Output of a DFT surrogate for possibly hypothetical materials.

When polar orthorhombic hafnia-structured ZrO₂(210) covered by Ce(001) is calculated with ML-r²SCAN+rVV10 with HSE06 band edges, the Schottky barrier to the conduction band is 0.99 eV.

When CaWO₄(112) covered by Re(0001) is calculated with ML-r²SCAN+rVV10 with HSE06 band edges, the Schottky barrier to the conduction band is 1.36 eV.

We ran ML-r²SCAN+rVV10 with HSE06 band edges on LiTaO₃(101̄0) covered by Pb(111) and found that its Schottky barrier to the conduction band is 1.11 eV.

We ran ML-r²SCAN+rVV10 with HSE06 band edges on LaInO₃(001) covered by Pb(111) and found that its Schottky barrier to the conduction band is 1.46 eV.

We ran ML-r²SCAN+rVV10 with HSE06 band edges on RuAl(110) on MgF2(100) (rutile structure) and found that its Schottky barrier to the conduction band is 2.78 eV.

We ran ML-r²SCAN+rVV10 with HSE06 band edges on rutile-structured TiO₂(101) covered by Os(0001) and found that its Schottky barrier to the conduction band is 0.82 eV.

When KTaO₃(110) covered by Sn(100) is calculated with ML-r²SCAN+rVV10 with HSE06 band edges, the Schottky barrier to the conduction band is -0.53 eV.

We ran ML-r²SCAN+rVV10 with HSE06 band edges on La-ended La₂SiO₅(010) covered by Ir(111) and found that its Schottky barrier to the conduction band is 3.09 eV.

We ran ML-r²SCAN+rVV10 with HSE06 band edges on Cr(110) on SiC(110) (zinc blende structure) and found that its Schottky barrier to the conduction band is 0.51 eV.

When GaPO₄(011̄2) covered by Ga(010) is calculated with ML-r²SCAN+rVV10 with HSE06 band edges, the Schottky barrier to the conduction band is 2.38 eV.

When YF₃(001) covered by Sb(0001) is calculated with ML-r²SCAN+rVV10 with HSE06 band edges, the Schottky barrier to the conduction band is 4.66 eV.

We ran ML-r²SCAN+rVV10 with HSE06 band edges on CaTiO₃(001) covered by Cu(111) and found that its Schottky barrier to the conduction band is 0.26 eV.